# A fitted model's guesses for known or invented materials (not simulated directly)

| Crystal | Space group | System | Theory | Remark | Result |
|---|---|---|---|---|---|
| Sr4Ag3Si | P4/mmm, tetragonal | - | ML-r2SCAN meta-GGA | - | formation enthalpy -0.25 eV per atom |
| (023)-oriented Ga3Mn surface | Cmcm, orthorhombic | - | ML-r2SCAN meta-GGA | - | surface energy 0.85 J/m² |
| (001)-oriented GaTe5 surface | P2/m, monoclinic | - | ML-RPBE | - | adsorption energy of atomic hydrogen at the GGA-RPBE level 0.47 eV |
| V(110) on CdF2(110) (fluorite structure) | - | - | ML-r2SCAN+rVV10 | this method failed a lab check | reversible work per unit area to separate the interface into two free surfaces 2.79 J/m² |
| Ti3Au on AlN(0001) | - | - | ML-r2SCAN meta-GGA | - | interfacial energy γ 1.80 J/m² |
| Au(100) covered by NdGa2(10-12), fit 2 | - | - | ML-r2SCAN+rVV10 | this method failed a lab check | work per unit area to separate the interface into two free surfaces 2.78 J/m² |
| Cu3Ga7 | Im-3m | Ga and Cu on each other's sites, charge: 0 | ML-r2SCAN meta-GGA | - | energy required to interchange two atoms on nearby lattice sites 0.86 eV |
| Cmcm Sr2Ta2O7(010) on F-43m CdTe(110) | - | - | ML-r2SCAN+rVV10 with HSE06 band edges | - | VBO (film − the substrate) -2.37 eV |